Values estimated by a neural network for materials that may not exist (not calculations).

When Ba<sub>2</sub>CdS<sub>3</sub> (Pnma, No. 62) is calculated with ML-r2SCAN+rVV10, the mean lattice thermal conductivity with one isotope of each element at 300 K by the Boltzmann equation in r2SCAN is 1.99 W/(m K).
When Ru<sub>6</sub>AuSn (P4/mmm, No. 123) is calculated with ML-DFT (r2SCAN), the plasma frequency is 4.90 eV.
We ran ML-DFT (r2SCAN) on a neutral Rh vacancy (V<sub>Rh</sub>) in HfCoRhPt (Pmmm, No. 47) (Rh-rich conditions) and found that its formation energy is 2.34 eV.
When delafossite PtCoO<sub>2</sub>(0001) on top of orthorhombic MgSiN<sub>2</sub>(010) is calculated with ML-r2SCAN+rVV10 (remark: this method failed a lab check), the work of separation is 3.74 J/m².
We ran ML-DD-RSH-CAM on V on Nb's site in GaNbO4 (C2/m) (remark: further charges may be stable) and found that its transition level above valence band (+1/0) is 1.51 eV.
We ran ML-r2SCAN+rVV10 on Na<sub>3</sub>Y<sub>3</sub>HfTe<sub>8</sub> (R-3m, No. 166) and found that its hole mass is 0.47 m_e.
We ran ML-DFT (r2SCAN) on a-Ni<sub>57</sub>Si<sub>26</sub>Al<sub>17</sub> (remark: a learned potential made the glass) and found that its formation energy is -0.45 eV/atom.
We ran ML-r2SCAN+rVV10 on TiCu<sub>6</sub>Zn (C2/m, No. 12) and found that its formation energy is -0.07 eV/atom.
We ran ML-DFT (r2SCAN) on Ir and Zn on each other's sites in Ir2Zn11 (I-43m) (charge: 0) and found that its energy to exchange two nearby atoms is 0.17 eV.
We ran ML-DFT (r2SCAN) on Y<sub>2</sub>Pd<sub>3</sub>Ga<sub>5</sub> (Cccm, No. 66) and found that its phonon-limited resistivity at 300 K is 47 μΩ cm.
We ran ML-DFT (r2SCAN) on the (100) surface of Y4Ni3Cu (Pmm2) and found that its work function is 2.97 eV.
We ran ML-DFT (r2SCAN) on the (010) facet of La<sub>2</sub>Hg<sub>5</sub>Ga<sub>3</sub> (Cmmm, No. 65) and found that its work function is 3.96 eV.
We ran ML-DFT (r2SCAN) on strontium in rhodium at 600 K and found that its free energy of segregation to grain boundaries is -1.84 eV.
We ran ML-r2SCAN+rVV10 on C<sub>10</sub>H<sub>12</sub>Bi<sub>2</sub>F<sub>2</sub> (P-1, No. 2) and found that its bulk modulus is 13.5 GPa.
When the AlGaAs<sub>2</sub>(110)/Ti<sub>5</sub>Te<sub>4</sub> interface is calculated with ML-r2SCAN with HSE06 band edges (remark: this method failed a lab check), the electron barrier is 0.92 eV.
When the (101) surface of PrNiSi (Pnma) is calculated with an ML model of the study of adsorption in HSE06+D4 (starting from r2SCAN's structures), the adsorption energy of H by HSE06+D4 is -0.87 eV.
We ran ML-RPBE on the (100) facet of MgHgIrCa (F-43m, No. 216) and found that its adsorption energy of H by RPBE is -0.47 eV.
We ran ML-hybrid DFT (HSE06) on the (131) facet of Ba<sub>2</sub>SbF (Cmce, No. 64) (from the bulk band edges) and found that its ionization energy is 2.99 eV.
We ran ML-r2SCAN with HSE06 band edges on the SiGe(110)/LaNi<sub>3</sub> interface (remark: this method failed a lab check) and found that its electron barrier is 0.66 eV.
We ran ML-DFT (r2SCAN) on the (01-12) facet of Zn<sub>2</sub>Cd<sub>3</sub>P<sub>10</sub> (R3m, No. 160) and found that its ionization energy is 5.05 eV.
We ran ML-DFT (r2SCAN) on the interface between SrGa and amorphous HfO<sub>2</sub> (remark: a learned potential made the glass) and found that its unrelaxed work of separation is 2.36 J/m².
We ran ML-r2SCAN+rVV10 on Rb5AtCl4 (R-3m) and found that its mean electron effective mass is 0.40 m_e.
When antimony dissolved at low concentration in fcc aluminum is calculated with ML-DFT (r2SCAN), the heat of solution from its element is 1.37 eV.
When the (121) surface of MnO (Ibam) is calculated with ML-DFT (r2SCAN), the surface energy is 0.96 J/m2.
We ran ML-DFT (r2SCAN) on CoSi<sub>2</sub>Ir<sub>3</sub>Rh<sub>2</sub> (P2/m, No. 10) and found that its formation energy is -0.45 eV/atom.
When PdAl4 (Ccce) is calculated with ML-DFT-PBEsol, the predicted band gap is 0.00 eV.
When the (10-12) facet of Ti<sub>2</sub>Au<sub>3</sub>Be (P6<sub>3</sub>/mmc, No. 194) is calculated with ML-DFT (r2SCAN), the surface energy is 1.61 J/m2.
We ran ML-r2SCAN+rVV10 with HSE06 band edges on tetragonal TiAl(101) on top of rhombohedral In<sub>6</sub>WO<sub>12</sub>(12-3-1) (remark: this method failed a lab check) and found that its electron barrier is -0.11 eV.
We ran ML-r2SCAN with hybrid band edges on an amorphous Si<sub>0.7</sub>Mg<sub>0.3</sub>O<sub>1.7</sub>/Si stack (remark: a learned potential made the glass; this method failed a lab check) and found that its electron barrier is 2.50 eV.
We ran ML-DFT (r2SCAN) on Cu<sub>2</sub>CdO<sub>4</sub> (I4<sub>1</sub>/amd, No. 141) and found that its static dielectric constant is 11.1.
When the Ni(001)–fluorite-type CaF<sub>2</sub>(110) interface is calculated with ML-r2SCAN+rVV10 with HSE06 band edges, the electron barrier is 4.11 eV.
We ran ML-hybrid DFT (HSE06) on La2NiPd3Te4 (P4/nmm) and found that its predicted band gap is 0.00 eV.